RbLi2PO4 [I-42m] was studied in ML-r2SCAN, where its electron effective mass equals 0.50 m_e. Within ML-r2SCAN, NaPaN2 [R-3m] is found to have an electron effective mass of 4.2 m_e.